Machine-learning estimates for known or invented materials (not calculations)

[ML-r2SCAN+rVV10] TiAlNS₂ (space group P1̄), neutral missing N atom (VN), μ_N at the N-rich limit: ΔEf = 3.3 eV
[an ML model of a dielectric-dependent hybrid + SOC] interface of LaLu₀.₅Sc₀.₅O₃ with YScO₃, pseudomorphic on SrSnO₃(001) (remark: this method failed a lab check): valence band offset Ev(first layer) − Ev(second layer) = 0.2 eV
[ML-r2SCAN+rVV10 with HSE06 band edges] R-3c Cr2O3(0001) on Fm-3m GeTe(110): valence band offset Ev(film) − Ev(substrate) = -2.4 eV
[ML-HSE] SrNi3(CO3)4 (space group R32): high-frequency relative permittivity = 3.0
[ML-r²SCAN] Sr3Ga6Ag2PtAu3 (space group Cmmm): plasma frequency = 4.7 eV
[ML-r²SCAN] BeNaN(112̄0) (space group P6₃/mmc): specific surface energy = 0.9 J m⁻²
[ML-r2SCAN+rVV10] amorphous Na43Si15S42 (remark: a learned potential made the glass): Young's modulus E = 26 GPa
[ML-r2SCAN, quasi-harmonic to first order] SnAuAg₄ (space group Amm2): direction-averaged linear expansion coefficient αL(300 K) computed with the r2SCAN functional = 23 ppm/°C
[ML-r²SCAN] a-SiO₂/(Pb,Sc)Ox/a-HfO₂ (Pb:Sc = 50:50 in the interlayer) (remark: a learned potential made the glass; this method failed a lab check; the HfO2 is largely crystalline): ΔVt = -0.57 V
[ML-r²SCAN] GeC (germanium carbide) (space group P3̄m1): bulk modulus B = 157 GPa
[ML-r2SCAN+U] MnBi₂GeO₆ (space group R3): hole effective mass = 4 mₑ
[ML-r2SCAN+D3] amorphous S₄₄Ge₄₀Sb₁₆ (remark: a learned potential made the glass): formation energy per atom = -0.1 eV per atom
[ML-r2SCAN with HSE06 band edges] Sc₂S₃ (discandium trisulfide) (space group Fddd), Mg incorporated on the Sc sublattice (MgSc) (remark: further charges may be stable): acceptor level (0/-) above Ev = 0.1 eV
[ML-r2SCAN+rVV10 with HSE06 band edges] Nb₃Pt(100) [Pm3̄n] contact to Cu₂SiS₃(010) [Cc] (remark: this method failed a lab check): electron injection barrier = 1.4 eV
[ML-r²SCAN] Co₂ThB₂ (space group I4/mmm): bulk modulus B = 176 GPa
[ML-r2SCAN+rVV10] K₄CaC₃B₆(100) (space group Im3̄m): ionization energy = 2.1 eV
[ML-r2SCAN+rVV10] ordered Rb₀.₅Li₁.₅S (space group P3̄m1) (remark: without LO-TO splitting): top zone-centre optical mode = 454 cm-1
[ML-r²SCAN] amorphous Al₂O₃-BaO (molar ratio 37.9:62.1) (remark: a learned potential made the glass): total dielectric constant (electronic + ionic) = 12
[ML-r2SCAN+rVV10 with HSE06 band edges] Fm-3m Pd(111) on P-1 HfZrO4(101) [baddeleyite (-101)] (remark: this method failed a lab check): electron injection barrier = 2.5 eV
[ML-r²SCAN] Sn₄Ni₈Sc₇Mg (space group Pm3̄m): predicted band gap = 0.0 eV
[ML-HSE] VCsHP₃O₁₀ (space group C2/c): predicted band gap = 3.3 eV
[ML-HSE06 + SOC] interface of In₀.₂₅Ga₀.₇₅As₀.₇₅Sb₀.₂₅ with In₀.₅Al₀.₀₆₂₅Ga₀.₄₃₇₅Sb, pseudomorphic on InAs(110) (remark: this method failed a lab check): valence band offset Ev(first layer) − Ev(second layer) = -0.4 eV
[ML-r2SCAN+rVV10] Al(001)/Mo-terminated CuAl2-structured Mo₂B(001) (remark: this method failed a lab check): interfacial work of separation = 4.2 J m⁻²
[ML-HSE06 + SOC] interface of InP₀.₆₂₅As₀.₃₇₅ with Cd₀.₆₈₇₅Hg₀.₃₁₂₅S, pseudomorphic on InP₀.₇₅Sb₀.₂₅(001) (remark: this method failed a lab check): valence band offset Ev(first layer) − Ev(second layer) = 0.7 eV